Estimated by a model fitted to DFT

* corundum (Al₂O₃), complex of O-site C and Al-site Cd: ML-DFT-HSE06 (remark: shallow levels aren't counted) (−/2−) level's depth below the conduction band minimum 3.49 eV